Estimated by a model fitted to DFT

Crystal, Space group, System, Method, Result
GeO2, P3121, "C migration by the interstitial mechanism, α-quartz, charge 0", estimated r2SCAN, migration barrier 2.25 eV
HfSiO4, -, "Se in interstitial configuration in the +2 charge state, zircon-type", ML-predicted HSE06, energy barrier for diffusion (excluding formation) 1.1 eV